1. Ca7MgRu2O12 in C2, at 300 K: ML-r²SCAN+U frequency at which the normalised accumulated lattice thermal conductivity reaches 50% 70 1/cm
2. Te4SnSb2Se in I-42m, at 300 K: ML-r²SCAN+rVV10 frequency at which the normalised accumulated lattice thermal conductivity reaches 50% 30 1/cm
3. SrCu₃O₄ in No. 223, T/K = 300: ML-r2SCAN meta-GGA frequency at which the normalised accumulated lattice thermal conductivity reaches 50% 81 1/cm
4. Gd₈Lu₅Ga₁₀AgO₃₆ in No. 44, T/K = 300: ML-r2SCAN meta-GGA frequency at which the normalised accumulated lattice thermal conductivity reaches 50% 46 1/cm
5. KNaO in P4/nmm, at 300 K: ML-r2SCAN meta-GGA frequency at which the normalised accumulated lattice thermal conductivity reaches 50% 104 1/cm
6. Rb₃VOS₃ in No. 36, T/K = 300: ML-r2SCAN meta-GGA frequency at which the normalised accumulated lattice thermal conductivity reaches 50% 27 1/cm
7. MgMnFe₄O₈ in No. 216, T/K = 300: ML-r²SCAN+U frequency at which the normalised accumulated lattice thermal conductivity reaches 50% 66 1/cm
8. In₂Ag₂PaTe₄ in No. 12, T/K = 300: ML-r²SCAN+rVV10 frequency at which the normalised accumulated lattice thermal conductivity reaches 50% 22 1/cm
9. Zr₂NiPd₃F₂₂ in No. 148, T/K = 300: ML-r2SCAN meta-GGA frequency at which the normalised accumulated lattice thermal conductivity reaches 50% 47 1/cm
10. MgSeO₄ in No. 88, T/K = 300: ML-r2SCAN meta-GGA frequency at which the normalised accumulated lattice thermal conductivity reaches 50% 89 1/cm
11. BaZn(CO₃)₂ in No. 113, T/K = 300: ML-r2SCAN meta-GGA frequency at which the normalised accumulated lattice thermal conductivity reaches 50% 47 1/cm
12. Sr₃MnO₄ in No. 167, T/K = 300: ML-r2SCAN meta-GGA frequency at which the normalised accumulated lattice thermal conductivity reaches 50% 67 1/cm
13. ZnInRhO4 in Imma, at 300 K: ML-r2SCAN meta-GGA frequency at which the normalised accumulated lattice thermal conductivity reaches 50% 61 1/cm
14. Ge₂CoMnO₆ in No. 218, T/K = 300: ML-r²SCAN+U frequency at which the normalised accumulated lattice thermal conductivity reaches 50% 62 1/cm
15. Ba₂Sr₂Te₂SO in No. 2, T/K = 300: ML-r²SCAN+rVV10 frequency at which the normalised accumulated lattice thermal conductivity reaches 50% 36 1/cm
16. MgGa₃Te₄ in No. 164, T/K = 300: ML-r2SCAN meta-GGA frequency at which the normalised accumulated lattice thermal conductivity reaches 50% 43 1/cm
17. MgBa₂IrO₆ in No. 146, T/K = 300: ML-r²SCAN+U frequency at which the normalised accumulated lattice thermal conductivity reaches 50% 54 1/cm
18. LiBaBO3 in P21/c, at 300 K: ML-r2SCAN meta-GGA frequency at which the normalised accumulated lattice thermal conductivity reaches 50% 48 1/cm
19. Ba₃MnBe₂Cr₈S₁₈ in No. 3, T/K = 300: ML-r2SCAN meta-GGA frequency at which the normalised accumulated lattice thermal conductivity reaches 50% 44 1/cm
20. Na₄Y₃NpS₈ in No. 11, T/K = 300: ML-r2SCAN meta-GGA frequency at which the normalised accumulated lattice thermal conductivity reaches 50% 49 1/cm
21. AlCrH₆ in No. 148, T/K = 300: ML-r²SCAN+U frequency at which the normalised accumulated lattice thermal conductivity reaches 50% 107 1/cm
22. BaZnNiF6 in P42nm, at 300 K: ML-r²SCAN+U frequency at which the normalised accumulated lattice thermal conductivity reaches 50% 45 1/cm
23. Na₄MgNiTi₂O₈ in No. 123, T/K = 300: ML-r²SCAN+U frequency at which the normalised accumulated lattice thermal conductivity reaches 50% 85 1/cm
24. Co₄VF₁₀ in No. 102, T/K = 300: ML-r²SCAN+U frequency at which the normalised accumulated lattice thermal conductivity reaches 50% 75 1/cm
25. CsZrVO₅ in No. 2, T/K = 300: ML-r2SCAN meta-GGA frequency at which the normalised accumulated lattice thermal conductivity reaches 50% 70 1/cm
26. Mg3GdInS6 in R-3c, at 300 K: ML-r²SCAN+rVV10 frequency at which the normalised accumulated lattice thermal conductivity reaches 50% 41 1/cm
27. Zr₆Sc₈Zn₂Sn₃O₃₂ in No. 12, T/K = 300: ML-r2SCAN meta-GGA frequency at which the normalised accumulated lattice thermal conductivity reaches 50% 61 1/cm
28. Mg₂GaSbS₆ in No. 146, T/K = 300: ML-r2SCAN meta-GGA frequency at which the normalised accumulated lattice thermal conductivity reaches 50% 47 1/cm
29. Dy₃InO₆ in No. 11, T/K = 300: ML-r2SCAN meta-GGA frequency at which the normalised accumulated lattice thermal conductivity reaches 50% 55 1/cm
30. K₃ScAs₆O₁₂ in No. 12, T/K = 300: ML-r²SCAN+U frequency at which the normalised accumulated lattice thermal conductivity reaches 50% 42 1/cm
31. LiLaSe₂ in No. 14, T/K = 300: ML-r²SCAN+rVV10 frequency at which the normalised accumulated lattice thermal conductivity reaches 50% 39 1/cm
32. Zn4Cu2WMoO12 in P4/m, at 300 K: ML-r2SCAN meta-GGA frequency at which the normalised accumulated lattice thermal conductivity reaches 50% 47 1/cm